These notes report only estimates from a machine-learned model of what the named methods would give, not calculations or measurements. Some random noise has been added.

The short answer is that the ML-estimated r2SCAN+rVV10 relaxed separation energy per unit area for Rh(111) on CaCO3(10-14) (calcite structure) with 7.5e14 S atoms per square centimetre where the two meet (remark: this method failed a lab check: a work of adhesion's change between two substrates) is 0.4 J/m².
Density functional theory with ML-estimated r2SCAN+rVV10 puts the relaxed work of separation for a film of Al3Sc(111) on Al-ended Ta2AlC(0001) (211 MAX structure) with Al at 14.1 atoms per nm² at the interface (remark: this method has passed no lab check, and failed one on pairs that react) at 2.3 J/m².
With the ML-estimated r2SCAN+rVV10 functional, the relaxed separation work (lower of the values for leaving the impurity on the film or on the substrate) for HfO2(101) (tetragonal zirconia structure) coated with Pd(111), with O impurities at 1.3e15 cm⁻² at the boundary (remark: this method failed a lab check: a work of adhesion's change between two substrates) works out to about 0.2 J/m².
The ML-estimated r2SCAN+rVV10 data give the work of separation (relaxed separated slabs minus the joined interface, per unit area, with the impurity on its preferred side) for the CuAu(101)/C49-type TiSi2(010) stack with 8.8 atoms of H per square nanometre between the layers (remark: this method has passed no lab check, and failed one on pairs that react) as 1.6 J/m².
Method: ML-estimated r2SCAN; property: relaxed separation work; structure: Ru(0001) bonded to YF3(001) (β-YF3 structure) with Cl at an areal density of 8.0 nm^-2 in between (remark: not checked against measurements); value: 0.1 J/m².
The work of separation (relaxed, with the impurity staying on whichever surface gives the lower energy) obtained with ML-estimated r2SCAN for the interface between Co(0001) and CaF2(111) (fluorite structure) containing 1/4 ML of N (remark: not checked against measurements) is 0.2 J/m2.
Our ML-estimated r2SCAN+rVV10 estimate of the relaxed work of separation (impurity left on the energetically preferred surface) for a film of Ir(111) on Fe2P-type Pd2Si(11-21) with 3.8 C atoms per square nanometre at the interface (remark: this method has passed no lab check, and failed one on pairs that react) is about 3.1 J/m2.
Q: What is the ML-estimated r2SCAN relaxed adhesion energy (work per area to split the interface, minimized over which surface keeps the impurity) for the Au(111)/BaO-ended cubic perovskite-type BaZrO3(001) interface after the addition of 6.8 atoms of B per square nanometre (remark: not checked against measurements)? A: 1.8 J/m2.
The short answer is that the ML-estimated r2SCAN work of separation (relaxed, with the impurity staying on whichever surface gives the lower energy) for Ir(001)/Ga2O3(11-20) (corundum structure) with Al at 2/3 monolayer coverage between film and substrate (remark: not checked against measurements) is 2.0 J/m².
For a system consisting of the Hf(0001)/Hf-ended aluminium diboride-type HfB2(0001) boundary decorated with 11.8 C atoms per square nanometre (remark: this method has passed no lab check, and failed one on pairs that react), the ML-estimated r2SCAN+rVV10 relaxed separation energy per unit area is 5.2 J/m².
We consider Pb(001) deposited over 2.8e14 atoms/cm² of Cr on RuSi(110) (caesium chloride structure) (remark: this method has passed no lab check, and failed one on pairs that react), for which the ML-estimated r2SCAN+rVV10 relaxed work of separation is about 1.7 J/m².
The table lists the ML-estimated r2SCAN impurity-modified work of separation for Rh(111) on Ta-ended TaN(0001) (tungsten carbide structure) with 2/3 ML of B where the two meet (remark: not checked against measurements) as about 6.0 J/m2.
